Compound & Space group & Case & Theory & Remark & Result \\
\hline
CsTlSr2TiNb2O10 & Cc & - & ML-DFT (r2SCAN) & - & hole eff. mass 1.73 m_0 \\
GdSi2/AlGaN2 (000-1) Schottky junction & - & - & ML-DFT (r2SCAN) & - & interfacial energy per unit area (γ_int) 0.37 J m-2 \\
Ca2Cu3Al & P63/mmc & - & ML-DFT (r2SCAN) & - & G-modulus 33.9 GPa \\
MgSnAsSb & I212121 & point defect Ge_{As} & an ML model of the study of a defect (r2SCAN+rVV10, against HSE06's band edges) & further charges may be stable & defect formation energy at mid-gap under the most favorable growth conditions 1.02 eV \\
Pb3ZrO5 & Pmma & - & ML-HSE06 with spin-orbit coupling & - & estimated E_gap 2.37 eV \\
AuCu3/Ge (001) Schottky junction & - & - & ML-DFT (r2SCAN) & - & interfacial energy per unit area (γ_int) 0.85 J m-2 \\
BaAl4S7 & R-3 & - & ML-r2SCAN+rVV10 & - & G-modulus 22.7 GPa \\
Im-3m W(110) on P-3m1 ZrSe2(0001) & - & - & ML-r2SCAN+rVV10 with HSE06 band edges & this method failed a lab check & n-type SBH 0.14 eV \\